Estimates from a network trained on simulations:

- Be2BiTaO6 (space group C2/m), (111) surface: ML-r2SCAN meta-GGA E_vac − E_VBM 6.50 eV